BiInCa2O8 (No. 5) by ML-r2SCAN → static ε_r 12.1
stannous bromide (SnBr2) (No. 164) by ML-r2SCAN+U+rVV10 and HSE06 → static ε_r 30.5
TiZrLi2K2O6 (No. 63) by ML-r2SCAN → static ε_r 14.1
Ba2SiGe2Se10 (No. 1) by ML-HSE06 → static ε_r 11.7
zinc fluorozirconate (ZnZrF6) (No. 148) by ML-r2SCAN → static ε_r 7.3
Bi7Sr8Ba4Sb (No. 7) by ML-r2SCAN and r2SCAN+rVV10 → static ε_r 18.0
Zn8Mn4B7BrO24 (No. 12) by ML-r2SCAN+U and HSE06 → static ε_r 9.4
iron thioindate (FeIn2S4) (No. 121) by ML-r2SCAN and HSE06 → static ε_r 8.6